- LaMg4Rh2 (#65): ML-DFT (r2SCAN) plasma energy ħω_p 4.64 eV
- LaNi6F8 (#148): ML-DFT (r2SCAN) (remark: without LO-TO splitting) highest Γ-point phonon frequency 455 cm⁻¹
- amorphous Al0.8Ba0.2O1.071N0.219: ML-r2SCAN+rVV10 (remark: a learned potential made the glass) formation energy per atom -2.89 eV atom⁻¹
- P63/m Ti3Se4(10-10) on P42/mnm SnO2(100): ML-r2SCAN+rVV10 (remark: this method failed a lab check) work of separation 2.07 J m-2
- LiCuNpSe3 (#2): ML-hybrid DFT (HSE06) predicted energy gap 1.49 eV
- P21/c NdS2(100) covered by Im-3m Fe(110): ML-r2SCAN+rVV10 with HSE06 band edges (remark: this method failed a lab check; 4f levels left out) electron Schottky barrier -0.37 eV
- Ba2V3F10 (C2/m): ML-r2SCAN+U (remark: without LO-TO splitting) highest Γ-point phonon frequency 493 cm⁻¹
- CrRh5Al4 (P4/mmm), (103) surface: ML-DFT (r2SCAN) work function 4.69 eV
- KInSi2O6 (#15), native Si interstitial, growth conditions giving the lowest defect formation energy: ML-r2SCAN with HSE06 band edges (remark: further charges may be stable) formation energy ΔEf with the Fermi level at the center of the bandgap 4.28 eV
- ZnB2S4O16 (#4): ML-r2SCAN+rVV10 bulk modulus 38.7 GPa
- LuAlO3 (#62): ML-DFT (r2SCAN) (remark: without LO-TO splitting) highest Γ-point phonon frequency 728 cm⁻¹
- Y4BiP2 (#122): ML-r2SCAN+rVV10 plasma energy ħω_p 1.76 eV
- Sr11B6O20 (#15), neutral O vacancy, at the O-rich extreme: ML-DFT (r2SCAN) defect formation energy 6.06 eV
- amorphous Mo75Zr25 oxynitride with 55% N: ML-r2SCAN with HSE06's shift (remark: a learned potential made the glass; this method failed a lab check) predicted Tauc-plot optical bandgap 2.82 eV
- Ca8Ga8PdAu15 (#65): ML-DFT (r2SCAN) E_form -0.66 eV atom⁻¹
- hydrogen in copper at 500 K: ML-DFT (r2SCAN) grain boundary segregation free energy -0.22 eV
- Sr2SiGe3O8 (P-1): ML-hybrid DFT (HSE06) high-frequency dielectric constant 3.22
- (01-18) Na3Cu3As2 surface (#166): ML-DFT (r2SCAN) ionisation energy 3.34 eV
- (001) La2GeSe surface (#141): ML-RPBE E_ads of CO (RPBE) -0.62 eV
- In2Si (P63/mmc), (11-20) surface: ML-DFT-PBEsol surface energy 0.46 J m-2
- CdZn7P16 (Pc), (112) surface: ML-r2SCAN+rVV10 ionisation energy 5.12 eV
- amorphous (Bi2O3)0.86(La2O3)0.14: ML-r2SCAN+rVV10 (remark: a learned potential made the glass) dens. 7.94 g/cc
- junction between CaHfxTi1−xO3 (x = 0.25) and YLuO3, coherently strained to (001)-oriented YAl0.25Lu0.75O3: an ML model of a dielectric-dependent hybrid + spin-orbit coupling (remark: this method failed a lab check) valence-band edge of CaHf0.25Ti0.75O3 above that of YLuO3 -0.46 eV
- junction between GaP and In0.375Al0.1875Ga0.4375As, coherently strained to (001)-oriented GaAs: ML-HSE06 + spin-orbit coupling (remark: this method failed a lab check) conduction-band edge of In0.375Al0.1875Ga0.4375As above that of GaP -0.13 eV